Surrogate-model predictions

We ran ML-r²SCAN+rVV10 on CoSn2(100) deposited on fcc Co(111) and found that its interface separation energy is 2.25 J/m².

We ran ML-r²SCAN+rVV10 on P-4m2 InGaAs2(100) [zincblende (110)] on Fd-3m C(110) and found that its interface separation energy is 2.1 J/m².

When Ni2B(101) deposited on Hf3AlN(001) is calculated with ML-r²SCAN+rVV10, the interface separation energy is 4.22 J/m².

When Co2B(101) deposited on TiSi(001) is calculated with ML-r²SCAN+rVV10, the interface separation energy is 3.52 J/m².

We ran ML-r²SCAN+rVV10 on Ta(110) on BaO(001) (rock salt type) (remark: this method failed a lab check: a work of adhesion's change between two substrates) and found that its work of interfacial separation per unit area is 1.5 J/m².

When Ti3SiC2(0001) deposited on Tl2O(0001) is calculated with ML-r²SCAN+rVV10 (remark: this method failed a lab check: work of separation), the interface separation energy is 1.73 J/m².

When DyH2(110) deposited on Pt2Te3(0001) is calculated with ML-r²SCAN+rVV10, the interface separation energy is 1.16 J/m².

We ran ML-r²SCAN+rVV10 on SrHg(111) deposited on MnPt(101) and found that its interface separation energy is 2.13 J/m².

We ran ML-r²SCAN+rVV10 on KI(100) deposited on SrSe(100) and found that its interface separation energy is 0.23 J/m².

We ran ML-r²SCAN+rVV10 on ZrTe2(0001) deposited on Nd2O2S(0001) (remark: this method failed a lab check: work of separation) and found that its interface separation energy is 0.56 J/m².

We ran ML-r²SCAN+rVV10 on Ti3InN(111) deposited on Zr(0001) and found that its interface separation energy is 3.81 J/m².

When I4/mmm NbPd3(101) on F-43m ScNiBi(100) is calculated with ML-r²SCAN+rVV10 (remark: this method failed a lab check: work of separation), the interface separation energy is 3.12 J/m².